A fitted model's guesses for possibly hypothetical materials.

ML-r2SCAN predicts that the (110) facet of La8SiTe6P (space group #82) has a work function φ of 2.95 eV.